# ML estimates for materials that may not exist (not calculations)

ML-HSE06 with spin–orbit coupling run on In0.125Ga0.875As0.125Sb0.875/InAs interface grown on InAs(001) (remark: this method failed a lab check) finished: electron barrier from the first layer into the second = -0.69 eV